Machine-learning estimates (not calculations)

formula	symmetry	method	remark	highest phonon wavenumber at q = 0 (without LO–TO splitting) [1/cm]
MgHgTe2	No. 122	ML-r²SCAN+rVV10	without LO-TO splitting	260
Y5AgO8	I-4	ML-r2SCAN	without LO-TO splitting	561
Bi6MoO9Cl6	No. 7	ML-r2SCAN	without LO-TO splitting	798
Sc3Ni7B2	No. 166	ML-r2SCAN	without LO-TO splitting	612
K6MgTe3Cl3F17	No. 14	ML-r2SCAN	without LO-TO splitting	613
NiAlCrO4	P4122	ML-r²SCAN+U	without LO-TO splitting	754
V4SiTe4	No. 55	ML-r²SCAN+rVV10	without LO-TO splitting	483
LaGdY7Lu7O24	P3m1	ML-r2SCAN	without LO-TO splitting	631
BaTm6Ti7O24	P21/m	ML-r2SCAN	without LO-TO splitting	830
BeCd4Se5	No. 39	ML-r²SCAN+rVV10	without LO-TO splitting	489
Ca2GaTmO5	No. 46	ML-r2SCAN	without LO-TO splitting	736
YScBi2S6	P1	ML-HSE06	without LO-TO splitting	339
CaCO3	No. 137	ML-r2SCAN	without LO-TO splitting	1532
CaZr5	No. 216	ML-r2SCAN	without LO-TO splitting	207
Lu2ZnO4	No. 26	ML-r2SCAN	without LO-TO splitting	654
CuGa3Se5	No. 21	ML-r²SCAN+rVV10	without LO-TO splitting	278
BaTeF6	No. 12	ML-r2SCAN	without LO-TO splitting	507
Sc4Sb4Te3S9	No. 6	ML-r²SCAN+rVV10	without LO-TO splitting	358
C12H22Ta2O2S2	No. 2	ML-r²SCAN+rVV10	without LO-TO splitting	3104
ThTa2O7	No. 12	ML-r2SCAN	without LO-TO splitting	874
SrCa2PN	No. 123	ML-HSE06	without LO-TO splitting	381
Ba6Sr2Ta7Si5	R-3	ML-r2SCAN	without LO-TO splitting	342
Nd2SBr4	No. 15	ML-r2SCAN	without LO-TO splitting	278
CdSnO3	R3c	ML-r2SCAN	without LO-TO splitting	691
Y2Mo4O11	C2/c	ML-r2SCAN	without LO-TO splitting	766
Ca2NiMoO6	No. 87	ML-r²SCAN+U	without LO-TO splitting	812
CaLa2Be2O6	I4/mmm	ML-r2SCAN	without LO-TO splitting	852
Dy2Te5O13	P-1	ML-r2SCAN	without LO-TO splitting	809
Ti3CO3	No. 12	ML-r2SCAN	without LO-TO splitting	726
CsHoSrTe3	No. 63	ML-r²SCAN+rVV10	without LO-TO splitting	154
Mg5NiPt2O8	P4/mmm	ML-r²SCAN+U	without LO-TO splitting	657
Ba2Ag2SbP	P-6m2	ML-r²SCAN+rVV10	without LO-TO splitting	192